Note: every value here is a machine-learned estimate of the named method's result; none was calculated or measured. Some random noise has been added.

The ML-HSE06 data give the defect-pair binding energy (all species neutral, positive for attraction) for a defect pair in Ge (Fd-3m) with one F atom in an interstitial position next to one Na atom in an interstitial position as 1.0 eV.
ML-HSE06 pair binding energy (energy of the isolated neutral defects minus that of the neutral pair) for Ru at a site normally held by Ge in the first coordination shell of a substitutional C atom in Ge (Fd-3m): 0.40 eV.
Applied to an overlayer of Ni(001) on tetragonal zirconia-type ZrO2(101) with N at a coverage of 0.60 ML at the buried interface (remark: not checked against measurements), ML-r2SCAN gives the relaxed adhesion energy (work per area to split the interface, minimized over which surface keeps the impurity) as 0.4 J/m².
For a system consisting of the nearest-neighbour pair of substitutional Na on the Mg site and H substituting for O in MgO (Fm-3m), the ML-HSE06 pair binding strength (energy by which the neutral pair lies below its separate neutral constituents) is about 1.5 eV.
The neutral-pair binding energy obtained with ML-HSE06 for Sb on a host lattice site in the first coordination shell of an interstitial Li atom in silicon is 0.1 eV.
The value we adopt for the ML-HSE06 binding energy (drop in energy from two distant neutral defects to one neutral pair) of the nearest-neighbour pair of the H_i defect and substitutional Ag on the Si site in SiGe, ordered as zinc blende (the real alloy is random) is 1.4 eV.
